# Estimates from a network trained on simulations for known or invented materials (not simulated directly)

We ran ML-r2SCAN+rVV10 on Cs2LiPaSe4 (#10) (temperature: 300) and found that its mean lattice thermal conductivity with one isotope of each element at 300 K by the Boltzmann equation in r2SCAN is 0.97 W/(m K).
We ran ML-r2SCAN+rVV10 on Ag2Cd3Cu4S12Ti3 (#1) (temperature: 300) and found that its mean lattice thermal conductivity with one isotope of each element at 300 K by the Boltzmann equation in r2SCAN is 0.80 W/(m K).
When AlCu2O4Y (#164) (calculated at 300 K) is calculated with ML-r2SCAN+U, the isotopically pure lattice thermal conductivity is 8.9 W/(m K).
We ran ML-r2SCAN+U on BiFe2O6Sb (#146) (calculated at 300 K) and found that its isotopically pure lattice thermal conductivity is 3.5 W/(m K).
When Pr2S7Sn2 (#227) (temperature: 300) is calculated with ML-r2SCAN+rVV10, the mean lattice thermal conductivity with one isotope of each element at 300 K by the Boltzmann equation in r2SCAN is 2.78 W/(m K).
When BiCa2O6Sb (#11) (calculated at 300 K) is calculated with ML-r2SCAN meta-GGA, the isotopically pure lattice thermal conductivity is 3.07 W/(m K).
We ran ML-r2SCAN+U on BaMo2O14Si4 (#15) (calculated at 300 K) and found that its isotopically pure lattice thermal conductivity is 2.68 W/(m K).
When KO2Sm (#166) (calculated at 300 K) is calculated with ML-r2SCAN meta-GGA, the isotopically pure lattice thermal conductivity is 7.1 W/(m K).
We ran ML-r2SCAN meta-GGA on Be7GeN6 (Cc) (temperature: 300) and found that its mean lattice thermal conductivity with one isotope of each element at 300 K by the Boltzmann equation in r2SCAN is 25.2 W/(m K).
When Bi2Cs4O5 (#11) (calculated at 300 K) is calculated with ML-r2SCAN+rVV10, the isotopically pure lattice thermal conductivity is 0.67 W/(m K).
When BeGaIn3P6Si (#5) (temperature: 300) is calculated with ML-r2SCAN meta-GGA, the mean lattice thermal conductivity with one isotope of each element at 300 K by the Boltzmann equation in r2SCAN is 23.6 W/(m K).
We ran ML-r2SCAN meta-GGA on B4O9Sr3 (#2) (calculated at 300 K) and found that its isotopically pure lattice thermal conductivity is 2.06 W/(m K).
We ran ML-r2SCAN+U on Li2AcPuO6 (C2/c) (at 300 K) and found that its isotopically pure lattice thermal conductivity is 3.6 W/(m K).
When MgHg2CdTe4 (I-4) (temperature: 300) is calculated with ML-r2SCAN meta-GGA, the mean lattice thermal conductivity with one isotope of each element at 300 K by the Boltzmann equation in r2SCAN is 0.76 W/(m K).
We ran ML-r2SCAN meta-GGA on Ag12O16Re4SeTe3 (#146) (calculated at 300 K) and found that its isotopically pure lattice thermal conductivity is 0.42 W/(m K).
We ran ML-r2SCAN+U on beta-FeKO4Si (calculated at 300 K) and found that its isotopically pure lattice thermal conductivity is 1.25 W/(m K).